ML estimates for materials that may not exist

Within ML-r2SCAN+rVV10, I41md TaAs(001) on I41/amd YPO4(110) (remark: this method failed a lab check) is found to have an interface separation energy of 1.57 J/m².
a crystalline Tc electrode on ZrO2 was studied in ML-r2SCAN (remark: a learned potential made the glass), where its unrelaxed Wad equals 2.41 J/m².
Within ML-r2SCAN+rVV10 with HSE06 band edges, a tetragonal Cs2HgO2(101)/monoclinic AlGa3N4(010) [wurtzite (11-20)] stack is found to have a ΔEv (Cs2HgO2 relative to AlGa3N4) of 0.13 eV.
Dy2VO5 (Pnma, no. 62) was studied in ML-r2SCAN+U, where its B0 equals 151 GPa.
the Au(111)/rutile-structured SnO2(100) interface was studied in ML-r2SCAN+rVV10 with HSE06 band edges, where its n-type Schottky barrier equals -0.34 eV.
Se on Br's site in Y3O4Br (Cmcm) was studied in ML-HSE06 (remark: further charges may be stable), where its transition level ε(0/−) measured from the VBM equals 1.95 eV.
amorphous Al61La39 oxide was studied in ML-HSE06 (remark: a learned potential made the glass), where its predicted bandgap energy with band tails included equals 5.20 eV.
Within an ML model of a learned potential, a-Si0.81Al0.11Ti0.08O1.945 is found to have a volumetric mass density of 2.24 g/cc.
Dilute-limit Ru incorporation in Ni (I-43m, no. 217) was studied in ML-r2SCAN, where its solution enthalpy referenced to the pure solute element equals 0.42 eV.
a (1 0 0)-oriented Hf2Mo2N surface (Fd-3m, no. 227) was studied in an ML model of the study of adsorption in HSE06+D4 (starting from r2SCAN's structures), where its adsorption energy ΔE_H calculated with HSE06+D4 equals -1.20 eV.
Within ML-r2SCAN, Sr2Pt3AlGe4 (P-4m2, no. 115) is found to have an ωp of 4.83 eV.
Within ML-r2SCAN with HSE06 band edges, Eu on Sc's site in Sc4C3 (I-43d) (in the growth that favours it most) (remark: further charges may be stable) is found to have a defect formation enthalpy with the Fermi energy at midgap of 1.32 eV.